{"formula": "MoCs3F8", "sg": "Cmc21", "xc": "ML-r²SCAN+U", "effective mass of holes [mₑ]": 28}
{"formula": "Pm-3m NiAl(110) on I-42d CuAlTe2(001)", "xc": "ML-r²SCAN+rVV10", "remark": "this method failed a lab check", "W_sep [J/m2]": 1.2}
{"formula": "K0.5Ag0.5NbO3/SrHf0.25Ti0.75O3 on a (001) PbZr0.25Ti0.75O3 substrate", "xc": "an ML model of a dielectric-dependent hybrid + spin-orbit coupling", "remark": "this method failed a lab check", "valence band offset ΔEv (positive if lower in SrHf0.25Ti0.75O3) [eV]": 0.4}
{"formula": "Cu(001) on KTaO3(110) (cubic perovskite structure)", "xc": "ML-r²SCAN+rVV10", "remark": "this method failed a lab check", "W_sep [J/m2]": 0.9}
{"formula": "Hf6ScN9", "sg": "C2/m", "case": "(20-1) face", "xc": "ML-r²SCAN", "VBM depth below vacuum [eV]": 5.2}
{"formula": "interface between RhO2 and Si(111), with segregated Au", "xc": "ML-r²SCAN", "specific interfacial energy [J/m2]": -5.6}
{"formula": "MgSeO3·2H2O", "sg": "P21/c", "xc": "ML-r²SCAN", "formation energy per atom [eV per atom]": -1.4}
{"formula": "interface between MgAu and β-Ga2O3(100)", "xc": "ML-r²SCAN", "specific interfacial energy [J/m2]": -2.2}
{"formula": "body-centered cubic V", "case": "Si in dilute solid solution", "xc": "ML-r²SCAN", "heat of solution ΔH_sol from the pure element [eV]": -1.6}
{"formula": "Al4Mn2Sc", "sg": "Immm", "xc": "ML-r²SCAN", "plasma frequency ωp [eV]": 2.9}
{"formula": "In4MgY3Te8", "sg": "R-3m", "xc": "ML-GGA-PBEsol", "intrinsic resistivity at 300 K [μΩ-cm]": 82}
{"formula": "RhTbF6", "sg": "C2/m", "xc": "ML-r²SCAN+rVV10", "remark": "without LO-TO splitting", "highest optical phonon frequency at Γ [cm⁻¹]": 634}